A machine-learned model estimated all of the following values to approximate the stated functional; they are not calculations or measurements. Some random noise has been added.

If you need the binding energy (positive if they attract) (between neutral defects) for the As–W complex (As_{Si}–W_{Ge}) in zinc-blende SiGe (atomically ordered alloy), ML-hybrid DFT (HSE06) gives 1.6 eV.
Estimated binding energy of the complex (neutral defects, positive if bound) for Ru on Ti's site next to interstitial Al in anatase TiO2 (I41/amd) (ML-hybrid DFT (HSE06)): 3.63 eV.
Based on ML-DFT (r2SCAN), the relaxed interfacial work of separation for the Rh (111)/Ta-terminated tungsten carbide-type TaN (0001) boundary decorated with 1.2e15 atoms/cm² of fluorine (remark: not checked against measurements) is estimated at about 0.2 J/m².
In this work, the binding energy of the complex (neutral defects, > 0 is attractive) for O on N's site next to interstitial Fe in wurtzite AlN (P63mc) at the ML-hybrid DFT (HSE06) level is 0.34 eV.
In the case of a nitrogen atom occupying a silicon lattice site paired with a platinum atom occupying a germanium lattice site in zinc-blende GeSi (F-43m, No. 216, an ordered alloy), the binding energy (positive if they attract) (between neutral defects) from ML-hybrid DFT (HSE06) is 1.6 eV.
